Learned estimates of DFT results for possibly hypothetical materials (not calculations):

ML-r²SCAN with HSE06's shift run on amorphous Ag–Sb–Te (50 at.% Ag, 9 at.% Sb and 41 at.% Te) (remark: a learned potential made the glass; this method failed a lab check) finished: estimated Tauc gap = 0.84 eV
ML-r²SCAN with HSE06's shift run on amorphous B0.49Si0.47K0.04Ox (remark: a learned potential made the glass; this method failed a lab check) finished: estimated Tauc gap = 8.04 eV
ML-r²SCAN with HSE06's shift run on amorphous Se22As13P13S52 (remark: a learned potential made the glass; this method failed a lab check) finished: estimated Tauc gap = 2.07 eV
ML-r²SCAN with HSE06's shift run on amorphous B0.69Al0.19P0.08Ge0.04Ox (remark: a learned potential made the glass; this method failed a lab check) finished: estimated Tauc gap = 6.75 eV
ML-r²SCAN with HSE06's shift run on amorphous Hf0.56Ta0.32Al0.12Ox (remark: a learned potential made the glass; this method failed a lab check) finished: estimated Tauc gap = 4.94 eV
ML-r²SCAN with HSE06's shift run on amorphous Ti-O-N (N/(N+O) = 0.74) (remark: a learned potential made the glass; this method failed a lab check) finished: estimated Tauc gap = 2.77 eV
ML-r²SCAN with HSE06's shift run on amorphous Ge56Ga14Se30 (remark: a learned potential made the glass; this method failed a lab check) finished: estimated Tauc gap = 0.67 eV
ML-r²SCAN with HSE06's shift run on amorphous Hf0.75Zr0.16W0.09Ox (remark: a learned potential made the glass; this method failed a lab check) finished: estimated Tauc gap = 4.37 eV
ML-r²SCAN with HSE06's shift run on amorphous In43Te37Se14S6 (remark: a learned potential made the glass; this method failed a lab check) finished: estimated Tauc gap = 0.92 eV
ML-r²SCAN with HSE06's shift run on amorphous ZrMgOx (Zr:Mg = 95:5) (remark: a learned potential made the glass; this method failed a lab check) finished: estimated Tauc gap = 5.08 eV
ML-r²SCAN with HSE06's shift run on amorphous Ti82Nb11La7 oxide (remark: a learned potential made the glass; this method failed a lab check) finished: estimated Tauc gap = 4.06 eV
ML-r²SCAN with HSE06's shift run on amorphous Zr0.7Ca0.26Ti0.04Ox (remark: a learned potential made the glass; this method failed a lab check) finished: estimated Tauc gap = 4.95 eV
ML-r²SCAN with HSE06's shift run on amorphous Al-Si-O-N (cation ratio Al:Si = 58:42, N/(N+O) = 0.2) (remark: a learned potential made the glass; this method failed a lab check) finished: estimated Tauc gap = 5.51 eV
ML-r²SCAN with HSE06's shift run on amorphous Ag68Nb25Hf7 oxide (remark: a learned potential made the glass; this method failed a lab check) finished: estimated Tauc gap = 2.85 eV
ML-r²SCAN with HSE06's shift run on amorphous As–Sb–Te–Se (2 at.% As, 26 at.% Sb, 21 at.% Te and 51 at.% Se) (remark: a learned potential made the glass; this method failed a lab check) finished: estimated Tauc gap = 0.94 eV
ML-r²SCAN with HSE06's shift run on amorphous Zr0.75Ta0.2Hf0.05Ox (remark: a learned potential made the glass; this method failed a lab check) finished: estimated Tauc gap = 4.91 eV
ML-r²SCAN with HSE06's shift run on amorphous Si0.58Al0.16B0.13Ca0.13Ox (remark: a learned potential made the glass; this method failed a lab check) finished: estimated Tauc gap = 7.01 eV
ML-r²SCAN with HSE06's shift run on amorphous Sc0.54Ta0.46Ox (remark: a learned potential made the glass; this method failed a lab check) finished: estimated Tauc gap = 4.91 eV
ML-r²SCAN with HSE06's shift run on amorphous NbSiOx (Nb:Si = 85:15) (remark: a learned potential made the glass; this method failed a lab check) finished: estimated Tauc gap = 4.23 eV
ML-r²SCAN with HSE06's shift run on amorphous Sr–Te–Se (8 at.% Sr, 19 at.% Te and 73 at.% Se) (remark: a learned potential made the glass; this method failed a lab check) finished: estimated Tauc gap = 1.16 eV
ML-r²SCAN with HSE06's shift run on amorphous Ge–As–Te (11 at.% Ge, 54 at.% As and 35 at.% Te) (remark: a learned potential made the glass; this method failed a lab check) finished: estimated Tauc gap = 0.71 eV
ML-r²SCAN with HSE06's shift run on amorphous Al-Si-Hf-O-N (cation ratio Al:Si:Hf = 81:10:9, N/(N+O) = 0.06) (remark: a learned potential made the glass; this method failed a lab check) finished: estimated Tauc gap = 5.56 eV
ML-r²SCAN with HSE06's shift run on amorphous La0.72Ba0.28Ox (remark: a learned potential made the glass; this method failed a lab check) finished: estimated Tauc gap = 4.49 eV
ML-r²SCAN with HSE06's shift run on amorphous SiPAlOx (Si:P:Al = 89:8:3) (remark: a learned potential made the glass; this method failed a lab check) finished: estimated Tauc gap = 7.87 eV